These calculated values have been blurred a little, so none is exact.

The shift of the band offsets (Al0.25Ga0.75N less GaN) that approximate r2SCAN assigns to interfacial N-site P in the Al0.25Ga0.75N/GaN(0001) heterostructure (2.85×10¹⁴ per cm²) is -0.20 eV.
Evaluating the shift of the band offsets (In0.5Ga0.5As less InP) for a substitutional Al impurity (Ga or In site) at the In0.5Ga0.5As/InP(001) interface (0.72×10¹⁴ per cm²) with approximate r2SCAN gives 0.01 eV.
For C substituting for Si at the interface between GaP and the Si(001) substrate (0.84×10¹⁴ per cm²), we find the approximate r2SCAN shift of the band offsets (GaP less Si) to be about 0.04 eV.
With exchange and correlation described by approximate r2SCAN, the shift of the band offsets (Si less Si0.75Ge0.25) for C in place of Ge or Si at the interface of Si on Si0.75Ge0.25(001) (1.66×10¹⁴ per cm²) (remark: the alloy is an ordered stand-in) is about 0.04 eV.
Density functional theory with approximate HSE06 puts the shift of the band offsets (In0.25Ga0.75N less GaN) for the chlorine interstitial at the interface between In0.25Ga0.75N and the GaN(0001) substrate (2.85×10¹⁴ per cm²) at 1.00 eV.
For the Si0.75Ge0.25/Si(001) heterostructure with an interfacial Ge or Si atom replaced by Pb (1.69×10¹⁴ per cm²) (remark: the alloy is an ordered stand-in), approximate HSE06 gives the shift of the band offsets (Si0.75Ge0.25 less Si) as about 0.0 eV.
Evaluating the shift of the band offsets (In0.25Ga0.75As less GaAs) for a substitutional Sc impurity (Ga or In site) at the In0.25Ga0.75As/GaAs(001) interface (1.56×10¹⁴ per cm²) with approximate r2SCAN gives about 0.00 eV.
Estimated shift of the band offsets (Al0.5Ga0.5As less GaAs) for a substitutional In impurity (Al or Ga site) at the Al0.5Ga0.5As/GaAs(001) interface (1.56×10¹⁴ per cm²) (approximate r2SCAN): about 0.0 eV.
Approximate r2SCAN puts the shift of the band offsets (In0.25Ga0.75As less GaAs) for interfacial As-site Sb in the In0.25Ga0.75As/GaAs(001) heterostructure (1.56×10¹⁴ per cm²) at about 0.0 eV.
Note on interfacial P-site O in the In0.5Al0.5P/In0.5Ga0.5P(001) heterostructure (1.55×10¹⁴ per cm²): shift of the band offsets (In0.5Al0.5P less In0.5Ga0.5P) with approximate r2SCAN is 0.0 eV.
For interfacial N-site Te in the Al0.25Ga0.75N/GaN(0001) heterostructure (2.85×10¹⁴ per cm²), approximate HSE06 gives the shift of the band offsets (Al0.25Ga0.75N less GaN) as about 0.11 eV.
For the shift of the band offsets (GaAs less Ge) for Se substituting for Ge at the interface between GaAs and the Ge(110) substrate (1.46×10¹⁴ per cm²), the approximate HSE06 value is about 0.4 eV.
If you need the shift of the band offsets (AlAs less GaAs) for Bi in place of As at the interface of AlAs on GaAs(001) (0.78×10¹⁴ per cm²), approximate r2SCAN gives 0.0 eV.
In approximate HSE06, the shift of the band offsets (AlAs less GaAs) associated with the hydrogen interstitial at the interface between AlAs and the GaAs(001) substrate (1.56×10¹⁴ per cm²) (remark: a nearly equal site gives another shift) is -0.1 eV.
